Surrogate-model predictions for possibly hypothetical materials (not first-principles results)

Calculations on H2HgO [C2/m] with ML-hybrid DFT (HSE06) yield a predicted band gap of 1.57 eV.

Calculations on La2Ta2O7H2 [Amm2] with ML-hybrid DFT (HSE06) yield a predicted band gap of 3.54 eV.

With ML-hybrid DFT (HSE06), we obtain for Al4BiSb3 [I-42m] a predicted band gap of 1.46 eV.

With ML-hybrid DFT (HSE06), we obtain for Pd4Si3Sr4 [C2/c] a predicted band gap of 0.00 eV.

Calculations on Cl18KMnNb6Tl [R3] with ML-hybrid DFT (HSE06) yield a predicted band gap of 1.61 eV.

With ML-hybrid DFT (HSE06), we obtain for VSbOsO7 [Cmmm] a predicted band gap of 0.94 eV.

Calculations on Be2CsH7Li2 [P-1] with ML-hybrid DFT (HSE06) yield a predicted band gap of 5.50 eV.

Calculations on BeTiO3 (beryllium titanate) [R3c] with ML-DD-r2SCANH yield a predicted band gap of 5.51 eV.

With ML-hybrid DFT (HSE06), we obtain for Bi16NiO48Sb15 [P1] a predicted band gap of 1.84 eV.

Calculations on Cs3F5OSn [P21] with ML-hybrid DFT (HSE06) yield a predicted band gap of 4.98 eV.

With ML-hybrid DFT (HSE06), we obtain for Ga24MgN24O24Zn23 [Cm] a predicted band gap of 2.23 eV.

Calculations on Na2S6Se2SnY4 [C2/m] with ML-hybrid DFT (HSE06) yield a predicted band gap of 2.24 eV.

With ML-hybrid DFT (HSE06), we obtain for Hg4O13PbSb2Zr [P21] a predicted band gap of 1.73 eV.

With ML-hybrid DFT (HSE06), we obtain for Cl6SbTl3 [C2] a predicted band gap of 3.07 eV.

Calculations on LaInO3 (lanthanum indate) [C2/c] with ML-hybrid DFT (HSE06) yield a predicted band gap of 4.01 eV.

Calculations on C10H13AgO2S2 [P-1] with ML-hybrid DFT (HSE06) yield a predicted band gap of 3.69 eV.